# Properties predicted by machine learning for materials that may not exist (not simulated directly)

## Ti6InGa (space group P-6m2, No. 187)
ML-r²SCAN results
N(E_F) with SOC: 0.437 per eV per atom

## La2SnO4(CO3) (space group R-3, No. 148)
ML-r²SCAN results
ZPVE: 78 meV atom⁻¹